# Machine-learning estimates for materials that may not exist (not first-principles results)

InAs/In₀.₀₆₂₅Al₀.₁₈₇₅Ga₀.₇₅Sb heterojunction grown on InAs₀.₅₆₂₅P₀.₄₃₇₅(001) / ML-HSE06 + spin-orbit coupling (remark: this method failed a lab check) / Ev(InAs) - Ev(In₀.₀₆₂₅Al₀.₁₈₇₅Ga₀.₇₅Sb) -0.62 eV
Zn₀.₃₇₅Cd₀.₆₂₅Se/Al₀.₀₆₂₅Ga₀.₉₃₇₅As heterojunction grown on Ge(110) / ML-HSE06 + spin-orbit coupling (remark: this method failed a lab check) / Ev(Zn₀.₃₇₅Cd₀.₆₂₅Se) - Ev(Al₀.₀₆₂₅Ga₀.₉₃₇₅As) -0.65 eV